Properties predicted by machine learning for known or invented materials (not simulated directly)

[ML-DFT-r2SCAN] Al3Ag on amorphous HfO2 (remark: a learned potential made the glass): unrelaxed work of separation = 1.94 J m-2
[ML-DFT-r2SCAN] crystalline TiV on amorphous HfO2 (remark: a learned potential made the glass): unrelaxed work of separation = 4.24 J m-2
[ML-DFT-r2SCAN] a-Al2O3 with a crystalline NbHf metal gate, interfacial oxygen 4.5 nm⁻² (remark: a learned potential made the glass): unrelaxed work of separation = 2.60 J m-2
[ML-DFT-r2SCAN] a-HfO2 with a crystalline Zr3TaN4 metal gate, interfacial oxygen 2 nm⁻² (remark: a learned potential made the glass): unrelaxed work of separation = 3.87 J m-2